Approximate values from a learned model (not simulated directly)

face-centered cubic Pd(100) on trigonal Mg3Sb2(0001) | ML-r2SCAN+rVV10 with HSE06 band edges (remark: this method failed a lab check) | n-type barrier height: 0.1 eV
K2Ni2US4(1 0 -1) [No. 12] | ML-DFT-r2SCAN | surface formation energy: 0.3 J/m²
HfO2(001) (tetragonal zirconia type)/Fe(110) interface | ML-r2SCAN+rVV10 with HSE06 band edges | n-type barrier height: 1.8 eV
CuIn2S4 [No. 82], interstitial copper diffusion, ion charge: 2, path: the easiest | ML-HSE06 on a learned potential's paths | migration barrier: 0.5 eV
C(110) (diamond type)/TiAl(101) interface | ML-r2SCAN+rVV10 (remark: this method failed a lab check) | interfacial cleavage energy: 5.1 J/m²
Al6Ga2Bi3O9F15(0 1 0) [No. 29] | ML-DFT-r2SCAN | valence band maximum below the vacuum level: 7.7 eV
Mg2CdZn2S5 [No. 119] | ML-r2SCAN+rVV10 (remark: without LO-TO splitting) | highest-frequency Γ mode without LO–TO splitting: 391 1/cm
BaTiO3 [P4mm], Y on Ti's site | an ML model of the study of a defect (r2SCAN, against HSE06's band edges) (remark: further charges may be stable) | defect formation energy at mid-gap under the most favorable growth conditions: 0.5 eV
RhTaMoO7 [No. 2] | ML-DFT-HSE06 | estimated electronic band gap: 2.1 eV
Ti5Ge3 on GaAs(110) | ML-DFT-r2SCAN | specific interfacial energy: 0.6 J/m²
interface between CaGe and F-terminated diamond(110) | ML-DFT-r2SCAN | specific interfacial energy: -5.2 J/m²
AlSiP3 [No. 62] | ML-DFT-r2SCAN | G: 69 GPa
NaCaBi [No. 189] | ML-r2SCAN+rVV10 | electron effective mass: 0.10 mₑ
RbNa7Mn8O32 [I41/a] | ML-DFT-r2SCAN | estimated electronic band gap: 1.7 eV
cubic K2O(110) deposited on orthorhombic CaTiO3(100) | ML-r2SCAN+rVV10 with HSE06 band edges | valence band offset ΔE_v (positive if lower in CaTiO3): 1.8 eV
β-(AlxIn1−x)2O3 (x = 0.75)/β-Al0.25In0.25Ga1.5O3 heterojunction on β-Al1.5In0.25Ga0.25O3(−201) | an ML model of a dielectric-dependent hybrid + SOC (remark: this method failed a lab check) | conduction band offset ΔE_c (positive if lower in β-Al1.5In0.5O3): -0.9 eV